These calculated values have been blurred a little, so none is exact

1. diamond-cubic carbon [Fd3̄m, no. 227], Va_C-mediated Ga_C diffusion, 2- charge state, unpaired electrons: 1: approximate HSE06 (remark: r2SCAN's barrier changed by -0.39 eV from the smaller supercell to the larger, so it may not be converged in the cell's size) E_mig for 3D diffusion 8.53 eV
2. hafnium zirconate [Pc, no. 7], tungsten substituting for hafnium (W_Hf), chemically ordered alloy: approximate HSE06 (remark: some electrons of W_Hf(-3) may be the host's own; some electrons of W_Hf(-4) may be the host's own) transition level (3-/4-) below Ec 0.33 eV
3. 4H-SiC [P63mc], Al on Si's site next to Mg on Si's site: approximate HSE06 pairing energy (energy cost of separating the pair) for Al_Si⁻ + Mg_Si⁺ ⇌ (Al_Si-Mg_Si)⁰ 0.44 eV
4. quartz (silicon(IV) oxide) [P3₂21, no. 154], carbon–germanium complex (C_O–Ge_Si): approximate HSE06 (remark: C_O–Ge_Si(+3) can rearrange into a lower defect; C_O–Ge_Si(+3) has rearranged away from the named sites; C_O–Ge_Si(+3) may not be converged; C_O–Ge_Si can rearrange into a lower defect; the host may rearrange around C_O–Ge_Si(+3)) pairing energy (energy cost of separating the pair) for C_O²⁺ + Ge_Si⁰ + h⁺ ⇌ (C_O-Ge_Si)³⁺ 1.96 eV
5. germanium, phosphorus–phosphorus complex (P_Ge–P_Ge): approximate HSE06 double donor level (2+/+) above Ev 0.53 eV
6. wurtzite GaN [P63mc], C on Ga's site next to F on N's site: approximate HSE06 triple donor level (3+/2+) below Ec 0.74 eV
7. monoclinic gallium sesquioxide, hafnium–vacancy complex (Hf_Ga–Va_Ga): approximate HSE06 (remark: the host may rearrange around Hf_Ga–v_Ga(+1); Hf_Ga–v_Ga can rearrange into a lower defect) donor level (+/0) above Ev 0.82 eV
8. monoclinic zirconium(IV) oxide, chlorine–silicon complex (Cl_O–Si_Zr): approximate HSE06 pairing energy (energy cost of separating the pair) for neutral pair from neutral constituents 1.47 eV
9. corundum (aluminum(III) oxide), yttrium–zinc complex (Y_Al–Zn_Al): approximate HSE06 pairing energy (energy cost of separating the pair) for neutral pair from neutral constituents 0.36 eV
10. monoclinic hafnium(IV) oxide [P2₁/c, no. 14], fluorine–niobium complex (F_O–Nb_Hf): approximate HSE06 pairing energy (energy cost of separating the pair) for F_O⁺ + Nb_Hf⁻ ⇌ (F_O-Nb_Hf)⁰ 0.29 eV
11. rutile germanium(IV) oxide [P4₂/mnm, no. 136], Wᵢ diffusion, 6+ charge state: approximate HSE06 (remark: r2SCAN's barrier changed by -0.87 eV from the smaller supercell to the larger, so it may not be converged in the cell's size; In r2SCAN a form with the displaced host atom further from the guest, or the host further rearranged, lies up to 0.9 eV below the lowest compact form) ΔEm ([0 0 1] direction) 1.78 eV
12. zinc-blende GaAs [F-43m], Ga on As's site next to In on Ga's site: approximate HSE06 pairing energy (energy cost of separating the pair) for Ga_As²⁻ + In_Ga⁰ ⇌ (Ga_As-In_Ga)²⁻ -0.09 eV
13. cadmium(II) telluride, Va_Cd-mediated Ti_Cd diffusion, neutral charge state: approximate r2SCAN E_mig for 3D diffusion 1.27 eV
14. beta-trisilicon tetranitride, oxygen–silicon complex (O_N–Si_N): approximate HSE06 (remark: the host may rearrange around O_N(0)) pairing energy (energy cost of separating the pair) for O_N⁰ + Si_N⁻ ⇌ (O_N-Si_N)⁻ 0.76 eV
15. Ir [Fm-3m], Ru migration by the vacancy mechanism, fcc, on Ir's site, paired with a vacancy of Ir: approximate r2SCAN E_mig for 3D diffusion 2.62 eV
16. hexagonal lanthanum sesquioxide [P3̄m1, no. 164], strontium–vacancy complex (Sr_La–Va_La): approximate HSE06 (remark: the host may rearrange around Sr_La–v_La(-2); the host may rearrange around v_La(-1)) pairing energy (energy cost of separating the pair) for Sr_La⁻ + Va_La⁻ ⇌ (Sr_La-Va_La)²⁻ 0.13 eV